Estimates for ideal, clean interfaces

Compound  Method  Remark  Work of separation [J/m²]
KCl(110) on top of rhombohedral Ga₂O₃(0001)  ML-predicted r2SCAN+rVV10  -  0.9
YPd₃(111) on top of Pd(111)  ML-predicted r2SCAN+rVV10  -  3.5
ZrTe₃(001) on top of HgCdO₂(111̄)  ML-predicted r2SCAN+rVV10  this method failed a lab check: work of separation  0.4
CaCrO₄(100) on top of BaSnF₆(112̄0)  ML-predicted r2SCAN+rVV10  -  0.4
ZrB₂(101̄1) on top of Tl(101̄0)  ML-predicted r2SCAN+rVV10  -  1.6
V₂GaC(0001) on top of GaS(0001)  ML-predicted r2SCAN+rVV10  this method failed a lab check: work of separation  1.5
HfSi(110) on top of In(001)  ML-predicted r2SCAN+rVV10  -  1.7
Nb₂C(100) on top of InGa₃N₄(010) [wurtzite (11-20)]  ML-predicted r2SCAN+rVV10  this method failed a lab check: work of separation  3.1
Hf₃Ge₂(110) on top of cubic ZnS(111)A  ML-predicted r2SCAN+rVV10  this method failed a lab check: work of separation  2.1
CaIr₂P₂(101̄0) on top of RbNdO₂(0001)  ML-predicted r2SCAN+rVV10  -  0.7
FePd(001) on top of TiN(100)  ML-predicted r2SCAN+rVV10  -  3.6
Mo₂GaC(0001) on top of WSi₂(110)  ML-predicted r2SCAN+rVV10  -  5.2
InAs(110) on top of BiInO₃(010)  ML-predicted r2SCAN+rVV10  -  1.2
PdSe₂(001) on top of MgSiAs₂(001)  ML-predicted r2SCAN+rVV10  -  0.6
CaMg₂Sb₂(101̄1) on top of MgH₂(110)  ML-predicted r2SCAN+rVV10  -  0.5
Th(110) on top of ScB₁₂(100)  ML-predicted r2SCAN+rVV10  -  3.7